Estimates, from a fitted model

For each compound: ML-estimated atomic volume Ω [Å³ per atom]; ML-estimated enthalpy of formation [eV per atom]; ML-estimated elastic modulus [GPa]; ML-estimated bulk modulus B [gigapascals]
Mg2Sn2AsSb3: 32, -0.25, 47.2, 46.4
HfCu2Ir: 14.4, -0.45, 179, 184
V0.91Mo0.09O2: 10.8, -2.45, 168, 154
SrReF6: 13.5, -3.00, 56, 52
RbCaSnO4 (space group Pnma): 15.7, -2.33, 107, 80
Ge6Co6Ni: 12.8, -0.23, 225, 171
SrSn2Ir2: 22, -0.51, 106, 101
Re9WS4N3: 13.9, -0.26, 269, 250
K2RbB6ClO10: 13.4, -2.63, 75, 51
InBr2: 35, -0.94, 14.8, 12.7
Rb2MnH8S2O12: 11.9, -1.53, 30.6, 25.8
Hg2MoAs2H6NO: 13.7, -0.20, 30.0, 25.5
CdH4Br4N8: 16.6, 0.03, 16.4, 13.2
Na3GaN2: 14.4, -0.33, 85, 59
LiCa2IO6: 11.8, -2.11, 133, 98
H8SeN2Cl6: 15.0, -0.41, 13.4, 11.6